Estimates from a network trained on simulations for materials that may not exist:

When Cr3PuSrP6O22 [Cc] is calculated with ML-r2SCAN+U, the DOS effective mass m*_DOS (holes) is 12.6 m0.